Estimates for ideal, clean interfaces

| crystal | theory | remark | work of separation [J/m²] |
|---|---|---|---|
| hexagonal MoS$_2$(0001) covered by rhombohedral CuAlO$_2$(11$\bar{2}$0) | ML-r2SCAN+rVV10 | - | 0.5 |
| Sr(001)/MgTiO$_3$(0001) (ilmenite structure) interface | ML-r2SCAN+rVV10 | this method failed a lab check: a work of adhesion's change between two substrates | 1.4 |
| tetragonal NbGa$_3$(001) covered by tetragonal Hf$_3$Ge(100) | ML-r2SCAN+rVV10 | - | 3.3 |
| orthorhombic Sc$_2$Se$_3$(001) covered by tetragonal AlGaAs$_2$(100) [zincblende (110)] | ML-r2SCAN+rVV10 | - | 1.3 |
| hexagonal YSi$_2$(10$\bar{1}$0) covered by orthorhombic PtGe(001) | ML-r2SCAN+rVV10 | - | 2 |
| cubic ScSe(100) covered by hexagonal RhTe(10$\bar{1}$0) | ML-r2SCAN+rVV10 | - | 1.1 |
| Ce(111)/HfGeO$_4$(112) (scheelite structure) interface | ML-r2SCAN+rVV10 | this method failed a lab check: a work of adhesion's change between two substrates | 3 |
| I-42m Cu2CdSiTe4(103) on P-3m1 Tm2O2S(0001) | ML-r2SCAN+rVV10 | - | 0.5 |
| cubic Mo$_3$Si(110) covered by cubic Nb$_3$Ge(100) | ML-r2SCAN+rVV10 | - | 4.8 |
| hexagonal PtSb(10$\bar{1}$0) covered by tetragonal RuO$_2$(101) | ML-r2SCAN+rVV10 | - | 0.9 |
| Fm-3m AgBr(110) on Fm-3m CaO(100) | ML-r2SCAN+rVV10 | - | 0.7 |
| Sr(111)/MgTiO$_3$(10$\bar{1}$4) (ilmenite structure) interface | ML-r2SCAN+rVV10 | this method failed a lab check: a work of adhesion's change between two substrates | 1.1 |
| orthorhombic Ta$_5$B$_6$(010) covered by hexagonal Be(0001) | ML-r2SCAN+rVV10 | - | 4.6 |
| Sr(001) on Ti-ended Ti5Si3(10−11) (Mn5Si3 structure) | ML-r2SCAN+rVV10 | this method has passed no lab check, and failed one on pairs that react | 1.7 |
| Pnma Ir2Si(001) on Fm-3m CaS(100) | ML-r2SCAN+rVV10 | this method failed a lab check: work of separation | 1.4 |
| Zn(0001)/Al-terminated Ti$_3$AlC$_2$(0001) (312 MAX structure) interface | ML-r2SCAN+rVV10 | this method has passed no lab check, and failed one on pairs that react | 1.8 |